Estimates from a network trained on simulations for materials that may not exist (not calculations)

Y4GeAs2Se (space group P2/m), (31-1) slab
functional: an ML model of the study of adsorption in HSE06+D4 (starting from r2SCAN+rVV10's structures)
adsorption energy of H by HSE06+D4: -0.09 eV

TbNi2P2 (space group I4/mmm), (114) slab
functional: ML-RPBE
adsorption energy of H by RPBE: 0.05 eV

MnSbS2 (space group R-3m), (10-11) slab
functional: ML-RPBE
adsorption energy of N by RPBE: 1.31 eV

HfRh2Si2 (space group I4/mmm), (301) slab
functional: ML-r2SCAN
adsorption energy of H2O by r2SCAN: -1.01 eV

Sc4Te5Se (space group Cm), (010) slab
functional: ML-r2SCAN
adsorption energy of C by r2SCAN: 3.96 eV

Al5As3Te3 (space group Pmm2), (201) slab
functional: ML-RPBE
adsorption energy of S by RPBE: -0.63 eV

KIr2P2 (space group I4/mmm), (001) slab
functional: ML-RPBE
adsorption energy of OOH by RPBE: 2.69 eV

V5C3N2 (space group R-3m), (10-110) slab
functional: ML-RPBE
adsorption energy of O by RPBE: -0.15 eV

Ta8Ni7B6 (space group P-6), (10-10) surface
functional: ML-RPBE
adsorption energy of H by RPBE: -0.94 eV

Y3CoIrCu4Si6 (space group F222), (100) slab
functional: an ML model of the study of adsorption in HSE06 (starting from r2SCAN's structures)
adsorption energy of OH by HSE06: -1.44 eV

Li3Mg4Ga (space group R-3m), (11-23) slab
functional: ML-RPBE
adsorption energy of C by RPBE: 3.01 eV

Ti5ScN6 (space group P3m1), (01-11) surface
functional: an ML model of the study of adsorption in HSE06 (starting from r2SCAN's structures)
adsorption energy of CO by HSE06: -1.04 eV